These calculated values have been blurred a little, so none is exact

CuAu-I ordered InGaAs2, single Sn atom replacing In immediately neighbouring one Te atom in place of a host As atom, an ordered alloy by approximate HSE06 => binding energy of the +2 complex -0.32 eV
rutile GeO2, missing O atom by approximate HSE06 => +2/0 ionization level above the VBM 3.12 eV
3C-SiC, Al_Si-O_C pair by approximate HSE06 => complex binding energy with E_F at mid-gap 1.78 eV
2H-WSe2, V_W vacancy by approximate HSE06 => -2/-3 level, VBM-referenced 1.04 eV
GaP, Sn_i carrying total charge +2, zinc-blende by approximate r2SCAN => activation energy for migration (in all three dimensions) 0.68 eV
Si2N2O [Cmc21], B on Si's site next to B on Si's site by approximate HSE06 (remark: the host may rearrange around B_Si–B_Si(0)) => complex binding energy, B_Si(0) + B_Si(0) → B_Si–B_Si(0) 1.64 eV
m-HfO2, barium on the hafnium site paired with tin in place of one hafnium atom by approximate HSE06 (remark: the host may rearrange around Ba_Hf–Sn_Hf(0); the host may rearrange around Ba_Hf(0)) => binding energy, neutral complex from neutral partners 0.21 eV
wurtzite AlN [P63mc], Sc in place of one Al atom next to Ti substituting for Al by approximate HSE06 => binding energy, neutral complex from neutral partners 0.35 eV
low quartz (SiO2), N_O substitutional defect as a nearest neighbour of N at a site normally held by O by approximate HSE06 => binding energy (attraction positive) for N_O(-1) + N_O(-1) → N_O–N_O(-2) -0.37 eV
tetragonal SrTiO3, Al on Ti's site next to interstitial H by approximate HSE06 (remark: sensitive to the host's soft mode; the perfect host can distort, which the reference lacks) => energy gain upon Al_Ti(-1) + H_i(+1) → Al_Ti–H_i(0) 0.02 eV
TiO2 [P42/mnm], interstitial Hf atom in the +4 charge state, rutile by approximate r2SCAN (remark: In r2SCAN a form with the displaced host atom further from the guest, or the host further rearranged, lies up to 0.6 eV below the lowest compact form) => kinetic barrier to long-range diffusion (along [0 0 1]) 1.77 eV
wurtzite GaN [P63mc], Mg_Ga-H_i pair by approximate HSE06 => binding energy with pair and constituents neutral 3.92 eV